a-Sr19.5Si19.1Sc3.8O46.1N11.5 was studied in ML-DFT (r2SCAN) (remark: a learned potential made the glass), where its formation energy equals -2.81 eV/atom.